Rough figures, taken from calculations and perturbed at random.

With approximate hybrid DFT (HSE06), the binding energy (neutral defects, positive means attraction) for a vacant copper site complexed with copper-site magnesium in cuprite Cu2O (remark: the host may rearrange around v_Cu(0)) is about 3.44 eV.
The predicted binding energy (neutral defects, positive means attraction) for silicon-site titanium complexed with silicon-site gallium in 4H-CSi, using approximate hybrid DFT (HSE06), is 0.0 eV.
Modelling calcium-site sodium complexed with calcium-site lanthanum in fluorite CaF2 with approximate hybrid DFT (HSE06), one finds that the binding energy (neutral defects, positive means attraction) is 7.67 eV.
In approximate hybrid DFT (HSE06), the binding energy (neutral defects, positive means attraction) associated with Lu on Hf's site next to Sr on Hf's site in monoclinic HfO2 (P21/c) (remark: the host may rearrange around Lu_Hf–Sr_Hf(0); the host may rearrange around Sr_Hf(0)) is 1.17 eV.
The approximate hybrid DFT (HSE06) value of the binding energy (neutral defects, positive means attraction) for Si on Ga's site next to a vacancy of P in zinc-blende GaP (F-43m) (remark: Si_Ga–v_P can rearrange into a lower defect; v_P can rearrange into a lower defect) is 1.35 eV.
Checked the approximate hybrid DFT (HSE06) binding energy (neutral defects, positive means attraction) for Fe on Ga's site next to Sc on Ga's site in wurtzite GaN (P63mc) and got -0.20 eV.
With the approximate hybrid DFT (HSE06) functional, the binding energy (neutral defects, positive means attraction) for Ti on Si's site next to interstitial O in 4H-SiC (P63mc) works out to 1.02 eV.
The approximate hybrid DFT (HSE06) prediction for the binding energy (neutral defects, positive means attraction) of a vacant oxygen site complexed with silicon-site boron in α-quartz O2Si is 3.03 eV.
For a vacant yttrium site complexed with yttrium-site silicon in cubic O3Y2 (remark: the host may rearrange around Si_Y–v_Y(0)), the binding energy (neutral defects, positive means attraction) at the approximate hybrid DFT (HSE06) level of theory is 4.78 eV.
The binding energy (neutral defects, positive means attraction) for a vacancy of O next to interstitial H in rhombohedral LaAlO3 (R-3c) (remark: the atom fills the vacancy), according to approximate hybrid DFT (HSE06), is 3.54 eV.
The approximate hybrid DFT (HSE06) binding energy (neutral defects, positive means attraction) for B on Al's site next to B on Al's site in wurtzite AlN (P63mc) is 0.1 eV.
Estimated binding energy (neutral defects, positive means attraction) for a vacant tin site complexed with tin-site niobium in tetragonal rutile O2Sn (remark: the host may rearrange around Nb_Sn–v_Sn(0); Nb_Sn–v_Sn can rearrange into a lower defect; v_Sn(0) can rearrange into a lower defect; the host may rearrange around v_Sn(0); v_Sn can rearrange into a lower defect) (approximate hybrid DFT (HSE06)): about 3.65 eV.
For reference, the approximate hybrid DFT (HSE06) binding energy (neutral defects, positive means attraction) for a nitrogen-on-boron antisite complexed with boron-site beryllium in hexagonal BN is 2.76 eV.
Within approximate hybrid DFT (HSE06), the binding energy (neutral defects, positive means attraction) for copper at an interstitial site complexed with hafnium-site yttrium in monoclinic HfO2 (#14) comes to 4.79 eV.
We report the approximate hybrid DFT (HSE06) binding energy (neutral defects, positive means attraction) for zirconium-site lanthanum complexed with zirconium-site hafnium in monoclinic O2Zr (#14) as 0.36 eV.
